Estimates for ideal, clean interfaces

Fm-3m LaMg3(110) on Fm-3m Rh(100) by ML-predicted r²SCAN+rVV10 → interfacial work of separation 4.06 J m-2
magnesium fluoride (101) (rutile structure)–rhodium(001) interface by ML-predicted r²SCAN+rVV10 (remark: this method failed a lab check: a work of adhesion's change between two substrates) → interfacial work of separation 0.75 J m-2
silver phosphate (110) [P-43n]/HZO(001) [P-1] [baddeleyite (001)] interface by ML-predicted r²SCAN+rVV10 → interfacial work of separation 1.19 J m-2
P6/mmm MgB2(10-10) on P63/mmc Mo2GaC(0001) by ML-predicted r²SCAN+rVV10 → interfacial work of separation 5.26 J m-2
gallium(100) [Cmce]/FeNi3(110) [Pm-3m] interface by ML-predicted r²SCAN+rVV10 → interfacial work of separation 3.62 J m-2
thorium monoselenide (100) [Fm-3m]/tungsten(110) [Im-3m] interface by ML-predicted r²SCAN+rVV10 → interfacial work of separation 2.57 J m-2
P4/nmm LaOBr(001) on Fm-3m SrF2(110) by ML-predicted r²SCAN+rVV10 → interfacial work of separation 0.23 J m-2
TmIn3(100) [Pm-3m]/strontium yttrium oxide (001) [Pnma] interface by ML-predicted r²SCAN+rVV10 (remark: this method failed a lab check: work of separation) → interfacial work of separation 1.22 J m-2
platinum(111) [Fm-3m]/ruthenium diphosphide (010) [Pnnm] interface by ML-predicted r²SCAN+rVV10 (remark: this method failed a lab check: work of separation) → interfacial work of separation 3.56 J m-2
lead selenide (100) [Fm-3m]/barium zirconate (100) [Pm-3m] interface by ML-predicted r²SCAN+rVV10 → interfacial work of separation 1.13 J m-2
copper gallium sulfide (101) [I-42d]/thorium tetrachloride (101) [I4_1/amd] interface by ML-predicted r²SCAN+rVV10 → interfacial work of separation 0.28 J m-2
I4/mcm Cr5B3(112) on Cmcm YSi(010) by ML-predicted r²SCAN+rVV10 → interfacial work of separation 3 J m-2
YAg(111) [Pm-3m]/LaGa2(0001) [P6/mmm] interface by ML-predicted r²SCAN+rVV10 → interfacial work of separation 2.49 J m-2
cadmium cyanamide (01-12) [R-3m]/titanium dioxide (101) [P4_2/mnm] interface by ML-predicted r²SCAN+rVV10 → interfacial work of separation 0.7 J m-2
Im-3m Ta(100) on R-3m RbHoO2(10-11) by ML-predicted r²SCAN+rVV10 (remark: this method failed a lab check: work of separation) → interfacial work of separation 1.5 J m-2
F-43m BP(100) on P42/mnm MgF2(100) by ML-predicted r²SCAN+rVV10 → interfacial work of separation 0.46 J m-2
indium(101) [I4/mmm]/TiGa3(001) [I4/mmm] interface by ML-predicted r²SCAN+rVV10 → interfacial work of separation 1.92 J m-2
Ti-terminated Ti2AlN(0001) (211 MAX structure)–Pt3Sn(111) interface by ML-predicted r²SCAN+rVV10 (remark: this method has passed no lab check, and failed one on pairs that react) → interfacial work of separation 5.1 J m-2
cesium hexachloroplumbate(IV) (100) [Fm-3m]/barium hexafluorotitanate (01-12) [R-3m] interface by ML-predicted r²SCAN+rVV10 → interfacial work of separation 0.17 J m-2
P63/mmc Ru(10-11) on P6/mmm AlB2(0001) by ML-predicted r²SCAN+rVV10 → interfacial work of separation 5.48 J m-2
ruthenium(0001) [P6_3/mmc]/ZrRu(110) [Pm-3m] interface by ML-predicted r²SCAN+rVV10 → interfacial work of separation 4.7 J m-2
technetium(10-11) [P6_3/mmc]/PdCoO2(01-12) [R-3m] interface by ML-predicted r²SCAN+rVV10 → interfacial work of separation 3.56 J m-2
copper gallium sulfide (110) [I-42d]/Sr2GeSe4(100) [Ama2] interface by ML-predicted r²SCAN+rVV10 → interfacial work of separation 0.7 J m-2
P6322 Ni3N(0001) on P63/mmc Ta2GaC(0001) by ML-predicted r²SCAN+rVV10 → interfacial work of separation 5.68 J m-2
titanium aluminide (110) [P4/mmm]/magnesium oxide (100) [Fm-3m] interface by ML-predicted r²SCAN+rVV10 (remark: this method failed a lab check: work of separation) → interfacial work of separation 0.66 J m-2
Pt(001) on B-ended Mo2B(001) (CuAl2 structure) by ML-predicted r²SCAN+rVV10 (remark: this method has passed no lab check, and failed one on pairs that react) → interfacial work of separation 4.97 J m-2
F-43m BeTe(110) on Pm-3m Ca3SnO(110) by ML-predicted r²SCAN+rVV10 → interfacial work of separation 0.5 J m-2
molybdenum(110) [Im-3m]/CuRhO2(10-14) [R-3m] interface by ML-predicted r²SCAN+rVV10 (remark: this method failed a lab check: work of separation) → interfacial work of separation 4.13 J m-2
cobalt(0001) [P6_3/mmc]/Ti9Se2(010) [Pbam] interface by ML-predicted r²SCAN+rVV10 → interfacial work of separation 3.21 J m-2
niobium ditelluride (10-1) [C2/m]/SrIn2P2(0001) [P6_3/mmc] interface by ML-predicted r²SCAN+rVV10 (remark: this method failed a lab check: work of separation) → interfacial work of separation 0.8 J m-2
Nb5N6(10-10) [P6_3/mcm]/potassium auride oxide (100) [Pm-3m] interface by ML-predicted r²SCAN+rVV10 (remark: this method failed a lab check: work of separation) → interfacial work of separation 1.96 J m-2
I4/mmm NbPd3(001) on I-42m Cu2CdGeSe4(001) by ML-predicted r²SCAN+rVV10 (remark: this method failed a lab check: work of separation) → interfacial work of separation 2.52 J m-2